- TiVGa₂ in P4/mmm: ML-r²SCAN highest plasma frequency 4.2 eV